Estimates for ideal, clean interfaces

- Ru4Si3(001)/Nb3B2(100): ML-predicted r2SCAN+rVV10 work of separation 4.9 J/m²
- K(100)/MnTiO3(10-14): ML-predicted r2SCAN+rVV10 (remark: this method failed a lab check: work of separation) work of separation 0.9 J/m²
- P-31m PbSb2O6(10-11) on R-3m Ba2NF(01-12): ML-predicted r2SCAN+rVV10 work of separation 1.1 J/m²
- Ti(0001)/SrNbO3(101): ML-predicted r2SCAN+rVV10 work of separation 3.3 J/m²
- I41/amd Sn(110) on Pm-3m BaZrO3(100): ML-predicted r2SCAN+rVV10 (remark: this method failed a lab check: work of separation) work of separation 0.6 J/m²
- DyH2(110)/HfS3(001): ML-predicted r2SCAN+rVV10 (remark: this method failed a lab check: work of separation) work of separation 1.5 J/m²
- TiW(111) [bcc (111)]/CdCl2(0001): ML-predicted r2SCAN+rVV10 (remark: this method failed a lab check: work of separation) work of separation 1 J/m²
- Fm-3m CrN(100) on P-4m2 CdZnTe2(100) [zincblende (110)]: ML-predicted r2SCAN+rVV10 work of separation 0.5 J/m²
- Im-3m Fe(110) on P63mc ZnS(10-10) [4H polytype]: ML-predicted r2SCAN+rVV10 (remark: this method failed a lab check: work of separation) work of separation 1.7 J/m²
- NbSi2(0001)/Sr3V2O8(0001): ML-predicted r2SCAN+rVV10 (remark: this method failed a lab check: work of separation) work of separation 0.9 J/m²
- CuAl(10-1)/Co2MnSi(211): ML-predicted r2SCAN+rVV10 work of separation 3.9 J/m²
- P63/mmc Cd(10-10) on Fm-3m YSe(100): ML-predicted r2SCAN+rVV10 work of separation 1 J/m²
- Rh(100)/NdS2(100): ML-predicted r2SCAN+rVV10 (remark: this method failed a lab check: work of separation) work of separation 2.4 J/m²
- Tl2PtCl6(110)/NaH(100): ML-predicted r2SCAN+rVV10 work of separation 0.3 J/m²
- Ti2AlN(0001)/Rh(111): ML-predicted r2SCAN+rVV10 work of separation 6.2 J/m²
- I4/mmm K2MgH4(001) on P4/nmm LaCuOS(001): ML-predicted r2SCAN+rVV10 work of separation 1.5 J/m²
- MgCu2(111)/InP(110): ML-predicted r2SCAN+rVV10 (remark: this method failed a lab check: work of separation) work of separation 1.8 J/m²
- P63/mmc Hf(0001) on I-42d ZnGeAs2(101): ML-predicted r2SCAN+rVV10 (remark: this method failed a lab check: work of separation) work of separation 2.6 J/m²
- P42/mnm TaO2(100) on P3121 GeO2(10-10): ML-predicted r2SCAN+rVV10 (remark: this method failed a lab check: work of separation) work of separation 2.7 J/m²
- Nb4N5(001)/Nb(110): ML-predicted r2SCAN+rVV10 work of separation 3.7 J/m²
- Al(001) on a Li2SiO3(100) substrate: ML-predicted r2SCAN+rVV10 (remark: this method failed a lab check: a work of adhesion's change between two substrates) work of separation 0.5 J/m²
- Rh(111)/Ti2C(111): ML-predicted r2SCAN+rVV10 work of separation 6.2 J/m²
- Zr3Te(110)/LaScO3(001): ML-predicted r2SCAN+rVV10 (remark: this method failed a lab check: work of separation) work of separation 2.1 J/m²
- Mg(0001) on an Y-terminated YB2(11−21) substrate: ML-predicted r2SCAN+rVV10 (remark: this method has passed no lab check, and failed one on pairs that react) work of separation 1.3 J/m²